Machine-learning estimates, not calculations

estimated r2SCAN+rVV10 predicts that CuPd(110) on LaScO3(001) (orthorhombic perovskite structure) (remark: this method failed a lab check: a work of adhesion's change between two substrates) has a work of separation W_sep of 1.4 J/m². estimated r2SCAN+rVV10 gives trigonal SrGeTeO6(0001)/antifluorite K2Te(111) a work of separation W_sep of 1 J/m². estimated r2SCAN+rVV10 predicts that bcc Na(100)/cubic GeTe(100) (remark: this method failed a lab check: work of separation) has a work of separation W_sep of 0.8 J/m². estimated r2SCAN+rVV10 predicts that hexagonal HfB2(11-20)/tetragonal Sr4P2O(001) (remark: this method failed a lab check: work of separation) has a work of separation W_sep of 1.6 J/m². estimated r2SCAN+rVV10 predicts that P4/mmm TaRu(101) on P42/m PdS(001) (remark: this method failed a lab check: work of separation) has a work of separation W_sep of 3.4 J/m². estimated r2SCAN+rVV10 gives P4/mmm MnGa(001) on F-43m GaSb(100) (remark: this method failed a lab check: work of separation) a work of separation W_sep of 2.2 J/m². estimated r2SCAN+rVV10 predicts that C2 Ni5Ge3(110) on P63/mmc Er(10-10) has a work of separation W_sep of 3.7 J/m². estimated r2SCAN+rVV10 predicts that perovskite Ti3AlC(100)/cubic GaAs(110) (remark: this method failed a lab check: work of separation) has a work of separation W_sep of 1.9 J/m². estimated r2SCAN+rVV10 predicts that the Li(110)–ZrSi(210) interface (remark: this method has passed no lab check, and failed one on pairs that react) has a work of separation W_sep of 1.7 J/m². estimated r2SCAN+rVV10 gives Pm-3m PdCu3(100) on Pm-3m SrTiO3(100) (remark: this method failed a lab check: work of separation) a work of separation W_sep of 1.5 J/m². estimated r2SCAN+rVV10 predicts that I-42d MgGeP2(110) on I-42d CuAlSe2(110) has a work of separation W_sep of 1.5 J/m². estimated r2SCAN+rVV10 predicts that trigonal Li2ZrF6(10-11)/trigonal CdAs2O6(10-11) has a work of separation W_sep of 1 J/m². estimated r2SCAN+rVV10 gives cubic LaB6(111)/cubic ScSb(100) a work of separation W_sep of 1 J/m². estimated r2SCAN+rVV10 gives kesterite Cu2ZnSnS4(100)/cubic FeS2(100) a work of separation W_sep of 0.9 J/m². estimated r2SCAN+rVV10 gives tetragonal Mo2B(001)/tetragonal Zr3Te(100) a work of separation W_sep of 3.8 J/m². estimated r2SCAN+rVV10 predicts that orthorhombic Ag3Sn(100)/trigonal La2O2S(0001) (remark: this method failed a lab check: work of separation) has a work of separation W_sep of 0.6 J/m².